Values estimated by a neural network for materials that may not exist (not first-principles results)

With ML-r²SCAN, we obtain for the Pd3ZnB(0 1 0) surface (Cc) a surface energy σ of 1.44 J/m².
With ML-r²SCAN, we obtain for the (001) surface of LaCu2Ga2 (I4/mmm) a surface energy σ of 1.36 J/m².